Estimates, from a fitted model

Table. ML-estimated band-gap energy [eV].
Y2MgS4: 3.31
GeZnSe3: 2.14
Zn0.92Cu0.08O: 2.98
TiMn7ISe5: 1.38
Rb2.1Cs0.9Bi2Br9: 2.61
Fe3Al5O12: 2.55
Sr2P1.8Sb0.2S5: 2.85
BaTa2Al2O9: 4.59
Ge0.85Si0.15Sb2O4 (R-3m): 3.16
NaLiNb2ZnO7: 3.69
InBi2C3ClO10: 3.56
La0.7Bi1.3O3 (C2/m): 2.83
Dy3Cd0.2Mg0.3SiS7: 2.70
TmFe4P12: 0.23
Br6Mn4Se (Imm2): 3.99
CaGaAlTe4: 1.33